Estimated by a model fitted to DFT

P63/mmc Zr(0001) on P63/mmc Ti(0001) by ML-r2SCAN+rVV10 -> work of separation W_sep 3.9 J/m²
Mo₃B₂ (110) (P4/mbm)/RuAs₂ (001) (Pnnm) by ML-r2SCAN+rVV10 (remark: this method failed a lab check: work of separation) -> work of separation W_sep 3.7 J/m²
Al3Sc(111) on YF3(001) (β-YF3 structure) by ML-r2SCAN+rVV10 (remark: this method failed a lab check: a work of adhesion's change between two substrates) -> work of separation W_sep 0.8 J/m²
AlF₃ (101̄1) (R3̄c)/K₂Te (111) (Fm3̄m) by ML-r2SCAN+rVV10 -> work of separation W_sep 0.34 J/m²